cadmium(0001) contact to ML platinum diselenide by ML-r2SCAN+rVV10 → unrelaxed work of separation 0.57 J/m²
magnesium(10$\bar{1}$0) contact to ML bismuth telluride by ML-r2SCAN+rVV10 → unrelaxed work of separation 0.75 J/m²
aluminum(110) contact to ML hafnium diselenide by ML-r2SCAN+rVV10 → unrelaxed work of separation 0.64 J/m²
chromium(110) contact to ML gallium selenide by ML-r2SCAN+rVV10 → unrelaxed work of separation 1.37 J/m²
titanium nitride (110) contact to ML molybdenum diselenide by ML-r2SCAN+rVV10 → unrelaxed work of separation 1.19 J/m²
monolayer PdSe2 on TaS2 by ML-r2SCAN+rVV10 → unrelaxed work of separation 0.31 J/m²
iridium ditelluride contact to ML tungsten disulfide by ML-r2SCAN+rVV10 → unrelaxed work of separation 0.30 J/m²
niobium nitride (100) contact to ML tungsten disulfide by ML-r2SCAN+rVV10 → unrelaxed work of separation 1.01 J/m²
rhodium(111) contact to ML molybdenum disulfide by ML-r2SCAN+rVV10 → unrelaxed work of separation 1.67 J/m²
Ta$_2$Se contact to ML hafnium diselenide by ML-r2SCAN+rVV10 → unrelaxed work of separation 0.38 J/m²
monolayer arsenene on Pt3Sn(111) by ML-r2SCAN+rVV10 → unrelaxed work of separation 1.51 J/m²
monolayer BiOI on Ag(111) by ML-r2SCAN+rVV10 → unrelaxed work of separation 0.47 J/m²
hafnium(0001) contact to ML molybdenum diselenide by ML-r2SCAN+rVV10 → unrelaxed work of separation 2.11 J/m²
monolayer PdSe2 on Cu(110) by ML-r2SCAN+rVV10 → unrelaxed work of separation 1.90 J/m²
monolayer SnO on Mo(110) by ML-r2SCAN+rVV10 → unrelaxed work of separation 1.73 J/m²
monolayer WSe2 on Zn(10-10) by ML-r2SCAN+rVV10 → unrelaxed work of separation 0.40 J/m²
copper(100) contact to ML zirconium trisulfide by ML-r2SCAN+rVV10 → unrelaxed work of separation 2.07 J/m²
monolayer α-In2Se3 (octahedral In down) on Au(110) by ML-r2SCAN+rVV10 → unrelaxed work of separation 0.87 J/m²
tungsten(100) contact to ML bismuth oxychloride by ML-r2SCAN+rVV10 → unrelaxed work of separation 1.04 J/m²
tantalum diselenide contact to ML zirconium diselenide by ML-r2SCAN+rVV10 → unrelaxed work of separation 0.26 J/m²
CuZn(110) contact to ML platinum diselenide by ML-r2SCAN+rVV10 → unrelaxed work of separation 0.92 J/m²
chromium(110) contact to ML bismuth oxybromide by ML-r2SCAN+rVV10 → unrelaxed work of separation 0.90 J/m²
ruthenium dioxide (110) contact to ML lead iodide by ML-r2SCAN+rVV10 → unrelaxed work of separation 0.29 J/m²
Ti$_3$C$_2$Cl$_2$ contact to ML h-BN by ML-r2SCAN+rVV10 → unrelaxed work of separation 0.26 J/m²